ML-r2SCAN+rVV10 with HSE06 band edges predicts that MgO (100) (Fm3̄m)/MnO₂ (100) (P4₂/mnm) has a valence band offset of MgO with respect to MnO₂ of 0.24 eV. ML-r2SCAN+rVV10 with HSE06 band edges predicts that HfS₃ (001) (P2₁/m)/SnO₂ (100) (P4₂/mnm) has a valence band offset of HfS₃ with respect to SnO₂ of 2.37 eV. ML-r2SCAN+rVV10 with HSE06 band edges gives Y₂O₃ (110) (Ia3̄)/Ge (110) (Fd3̄m) a valence band offset of Y₂O₃ with respect to Ge of -3.91 eV. ML-r2SCAN+rVV10 with HSE06 band edges gives Rb₂HgO₂ (001) (I4/mmm)/BeS (110) (F4̄3m) a valence band offset of Rb₂HgO₂ with respect to BeS of 2.71 eV. ML-r2SCAN+rVV10 with HSE06 band edges gives HfS₃ (001) (P2₁/m)/AgBr (100) (Fm3̄m) a valence band offset of HfS₃ with respect to AgBr of -1.04 eV. ML-r2SCAN+rVV10 with HSE06 band edges gives P3121 Te(10-10) on R-3m Ba3As2O8(0001) a valence band offset of Te with respect to Ba₃As₂O₈ of 1.77 eV. ML-r2SCAN+rVV10 with HSE06 band edges gives SnO (001) (P4/nmm)/LaAsTe (001) (Pnma) a valence band offset of SnO with respect to LaAsTe of -0.04 eV. ML-r2SCAN+rVV10 with HSE06 band edges gives Sr₃P₄ (100) (Fdd2)/SbI₃ (0001) (R3̄) a valence band offset of Sr₃P₄ with respect to SbI₃ of 1.14 eV. ML-r2SCAN+rVV10 with HSE06 band edges gives LiOH (001) (P4/nmm)/Bi₂GeO₅ (100) (Cmc2₁) a valence band offset of LiOH with respect to Bi₂GeO₅ of 0.14 eV. ML-r2SCAN+rVV10 with HSE06 band edges predicts that P4/nmm LaOCl(001) on P63mc InN(11-20), fit 2 has a valence band offset of LaOCl with respect to InN of -2.06 eV. ML-r2SCAN+rVV10 with HSE06 band edges predicts that Xe (111) (Fm3̄m)/BaSiF₆ (112̄0) (R3̄m) has a valence band offset of Xe with respect to BaSiF₆ of 2.34 eV. ML-r2SCAN+rVV10 with HSE06 band edges gives BN (0001) (P6₃/mmc)/Ba₂ZrO₄ (001) (I4/mmm) a valence band offset of BN with respect to Ba₂ZrO₄ of -1.75 eV. ML-r2SCAN+rVV10 with HSE06 band edges gives Pbca HfO2(001) on I-42d ZnSnAs2(110) a valence band offset of HfO₂ with respect to ZnSnAs₂ of -3.81 eV. ML-r2SCAN+rVV10 with HSE06 band edges predicts that BeTe (110) (F4̄3m)/ScAuSn (110) (F4̄3m) has a valence band offset of BeTe with respect to ScAuSn of -1.37 eV. ML-r2SCAN+rVV10 with HSE06 band edges gives CdTe (110) (F4̄3m)/Y₆WO₁₂ (011̄2) (R3̄) a valence band offset of CdTe with respect to Y₆WO₁₂ of 2.08 eV. ML-r2SCAN+rVV10 with HSE06 band edges gives SnO₂ (110) (P4₂/mnm)/MoTe₂ (0001) (P6₃/mmc) a valence band offset of SnO₂ with respect to MoTe₂ of -2.99 eV. ML-r2SCAN+rVV10 with HSE06 band edges gives BaBr₂ (001) (Pnma)/Pb₂ZrTiO₆ (110) (I4mm) [perovskite (100)] a valence band offset of BaBr₂ with respect to Pb₂ZrTiO₆ of -0.35 eV. ML-r2SCAN+rVV10 with HSE06 band edges gives P63mc ZnO(10-10) on I-4 Cu2ZnSnS4(100) a valence band offset of ZnO with respect to Cu₂ZnSnS₄ of -1.43 eV. ML-r2SCAN+rVV10 with HSE06 band edges gives LiCl (100) (Fm3̄m)/In₂Si₂O₇ (110) (C2/m) a valence band offset of LiCl with respect to In₂Si₂O₇ of 0.56 eV. ML-r2SCAN+rVV10 with HSE06 band edges gives HfO₂ (001) (Pbca)/ZnTe (110) (F4̄3m) a valence band offset of HfO₂ with respect to ZnTe of -3.57 eV. ML-r2SCAN+rVV10 with HSE06 band edges gives MnF₂ (100) (P4₂/mnm)/Ba₂TiSi₂O₈ (110) (P4bm) a valence band offset of MnF₂ with respect to Ba₂TiSi₂O₈ of 1.28 eV. ML-r2SCAN+rVV10 with HSE06 band edges predicts that GaN (112̄0) (P6₃mc)/SrBi₂Ta₂O₉ (100) (Cmc2₁) has a valence band offset of GaN with respect to SrBi₂Ta₂O₉ of 0.99 eV. ML-r2SCAN+rVV10 with HSE06 band edges predicts that SrN₆ (011) (Fddd)/TiS₃ (001) (P2₁/m), fit 2 has a valence band offset of SrN₆ with respect to TiS₃ of -1.04 eV. ML-r2SCAN+rVV10 with HSE06 band edges gives P21/c Ba2TiO4(001) on Fm-3m SrO(100) a valence band offset of Ba₂TiO₄ with respect to SrO of -0.75 eV.